Output of a DFT surrogate for possibly hypothetical materials.

Within ML-r²SCAN, Sn2PtZn3 (space group R-3m) is found to have a plasma frequency of 6.51 eV. Within ML-r²SCAN, monoclinic K3Ba3Li3AlP11 (space group P21) is found to have an electronic permittivity of 6.42.